crystal; space group; case; theory; remark; result
V3Ir on GaN(0001); -; -; ML-r²SCAN with HSE06 band edges; this method failed a lab check; n-type SBH 0.43 eV
O3 Sc1 Y1(001) surface; Pnma, orthorhombic; from the bulk band edges; ML-DFT (r2SCAN); -; ionisation energy 5.99 eV